ML estimates for possibly hypothetical materials (not calculations).

We ran ML-r²SCAN on tetragonal SmNbSn (P4/nmm, #129) and found that its ε2 at 0.5 eV excluding the intraband (Drude) term is 22.0.

We ran ML-r²SCAN on orthorhombic Fe7Sn2PRh2 (Cmcm, #63) and found that its ε2 at 0.5 eV excluding the intraband (Drude) term is 68.

We ran ML-r²SCAN on CaLaMgZn (P4mm) and found that its ε2 at 0.5 eV excluding the intraband (Drude) term is 74.

When cubic Ta12Mn6Ag3Ru2Pt (Fm-3, #202) is calculated with ML-r²SCAN, the ε2 at 0.5 eV excluding the intraband (Drude) term is 75.